Predictions of a model fitted to DFT for possibly hypothetical materials (not calculations).

formula	space group	case	method	remark	result
Sn6TaZr2	P6/mmm, hexagonal	-	ML-r2SCAN	-	interband ε2 (1.25 eV) 35.5
Ac2H4Te	R-3m	-	ML-r²SCAN shifted to the HSE06 gap + SOC	-	efficiency of an ideal solar cell 0.5 μm thick by direct absorption 3.8 %
Ag2HfO3	Cm	-	ML-r²SCAN shifted to the HSE06 gap	-	refractive index at long wavelengths 2.26
NbAl3Sr3Si2O14	P321, trigonal	-	ML-r²SCAN+U and HSE06	-	birefringence 0.035
a-Ga30Sr27Te24As19	-	-	ML-r²SCAN+rVV10	a learned potential made the glass	mean coordination 4.8
Cu2SiS3	Cc, monoclinic	substitutional tin impurity at the copper site (SnCu), defect formation energy minimized over growth conditions	ML-r²SCAN with HSE06 band edges	further charges may be stable	formation energy with Fermi level at valence band top (charge 0) 2.83 eV
Pd12Mn3Mg	R-3m, rhombohedral	-	ML-r2SCAN	-	elastic constant (C33) 240 GPa
Eu2Ni5GeSi2	P4/mbm	-	ML-r2SCAN	-	reflectance (550 nm) 49.2 %
Ga2Ti6B	P-62m, hexagonal	-	ML-r2SCAN	-	reflectance (650 nm) 55.7 %
Sr2BrFO4	C2/m	-	ML-r2SCAN	-	isochoric specific heat at 298 K 0.493 J/(g K)
As3Nb2Mo3	Immm, orthorhombic	-	ML-r2SCAN	-	width of hyperbolic range 0.000 eV
ZrNi12Fe3	P4/mmm, tetragonal	-	ML-r2SCAN	-	largest atomic moment 3.24 μB
amorphous SiO2-doped WO3 (10 mol% SiO2)	-	-	ML-r²SCAN+rVV10	a learned potential made the glass	mean coordination of the cations 4.99
Ga2Ca2Rh	P4/mbm, tetragonal	-	ML-r2SCAN	-	reflectance (650 nm) 57.3 %
ordered YMgGe0.5Si0.5	Amm2, orthorhombic	-	ML-r2SCAN	-	interband ε2 (1.25 eV) 16.0
NaBeN	P21/c	Na on Be's site, in the growth that favours it most	ML-r²SCAN with HSE06 band edges	further charges may be stable	formation energy with Fermi level at valence band top (charge 0) 2.27 eV